Machine-learning estimates, not calculations

estimated HSE06 run on baddeleyite-type hafnium dioxide, C–Cd defect pair (C(O)–Cd(Hf)) finished: binding energy (positive if they attract) (C_O(+4) + Cd_Hf(-2) → C_O–Cd_Hf(+2)) = 3.27 eV